Estimated by a model fitted to DFT

| compound | method | remark | work of separation [J m-2] |
|---|---|---|---|
| film of cubic CoAl(110) on orthorhombic ZnAs(001) | surrogate r²SCAN+rVV10 | this method failed a lab check: work of separation | 1.91 |
| film of TaN(10-11) (P-62m) on orthorhombic SnWO4(010) | surrogate r²SCAN+rVV10 | this method failed a lab check: work of separation | 0.91 |
| film of cubic HfB12(100) on tetragonal NbIr(100) | surrogate r²SCAN+rVV10 | - | 5.32 |
| film of tetragonal SrHCl(001) on tetragonal Bi2OS2(001) | surrogate r²SCAN+rVV10 | - | 0.42 |
| film of tetragonal WSi2(101) on tetragonal VNi3(101) | surrogate r²SCAN+rVV10 | - | 4.7 |
| film of cubic ScPt3(110) on cubic YMg(110) | surrogate r²SCAN+rVV10 | - | 4.85 |
| film of tetragonal InGaSb2(100) [zincblende (110)] on rhombohedral RbYS2(10-14) | surrogate r²SCAN+rVV10 | - | 0.41 |
| film of hexagonal C(0001) on tetragonal Cu2HgGeS4(110) | surrogate r²SCAN+rVV10 | this method failed a lab check: work of separation | 0.25 |
| film of cubic Yb(111) on cubic Ag2MoO4(111) | surrogate r²SCAN+rVV10 | this method failed a lab check: work of separation | 2.37 |
| film of cubic ScNi2(100) on cubic YZn(100) | surrogate r²SCAN+rVV10 | - | 3.6 |
| Cmcm FeAl6(100) on Im-3m Na(110) | surrogate r²SCAN+rVV10 | - | 1.07 |
| film of cubic MgCu2(100) on cubic HfN(100) | surrogate r²SCAN+rVV10 | - | 2.13 |
| Pm-3n Nb3Pt(110) on Cmcm TiSi2(021) | surrogate r²SCAN+rVV10 | - | 4.32 |
| Pt(111) on Ta2Si(112) (CuAl2 structure) | surrogate r²SCAN+rVV10 | this method has passed no lab check, and failed one on pairs that react | 4.86 |
| Fm-3m Cu(100) on I4/m CsAgO(101) | surrogate r²SCAN+rVV10 | this method failed a lab check: work of separation | 0.49 |
| film of cubic PbS(110) on orthorhombic SrN6(011) | surrogate r²SCAN+rVV10 | - | 0.48 |
| film of hexagonal Tm(10-10) on cubic TmMg(100) | surrogate r²SCAN+rVV10 | - | 2.26 |
| film of cubic Rh(110) on orthorhombic BaPd(010) | surrogate r²SCAN+rVV10 | - | 2.2 |
| film of orthorhombic ZrSi(010) on cubic CdSe(100) | surrogate r²SCAN+rVV10 | this method failed a lab check: work of separation | 1.39 |
| film of Pb(001) on ScN(001) | surrogate r²SCAN+rVV10 | this method failed its lab check | 0.57 |
| film of cubic SrTiO3(110) on cubic RbCaF3(110) | surrogate r²SCAN+rVV10 | - | 1.15 |
| film of tetragonal Ti5Te4(110) on hexagonal HfB2(10-11) | surrogate r²SCAN+rVV10 | - | 1.44 |
| film of tetragonal Nb5Ge3(110) on orthorhombic W2C(111) | surrogate r²SCAN+rVV10 | - | 4.74 |
| film of tetragonal IrO2(100) on tetragonal Pd4Se(110) | surrogate r²SCAN+rVV10 | - | 2.57 |
| Pm-3n Mo3Si(100) on Fd-3m La2Sn2O7(100) | surrogate r²SCAN+rVV10 | this method failed a lab check: work of separation | 1.57 |
| film of cubic LaSn3(100) on tetragonal TaMoN(001) | surrogate r²SCAN+rVV10 | - | 1.44 |
| Im-3m Ir3Ge7(110) on R-3m KTbS2(10-14) | surrogate r²SCAN+rVV10 | this method failed a lab check: work of separation | 0.89 |
| film of cubic ZnTe(110) on hexagonal Na3P(0001) | surrogate r²SCAN+rVV10 | - | 0.31 |
| film of orthorhombic CuSe2(001) on cubic PtSn2(111) | surrogate r²SCAN+rVV10 | - | 1.07 |
| Pm-3m LuMg(110) on P63/mmc Tm(0001) | surrogate r²SCAN+rVV10 | - | 2.31 |
| film of tetragonal CuInS2(101) on rhombohedral CsICl2(01-12) | surrogate r²SCAN+rVV10 | - | 0.48 |
| film of tetragonal TbVO4(100) on tetragonal Bi2MgO6(110) | surrogate r²SCAN+rVV10 | - | 1.16 |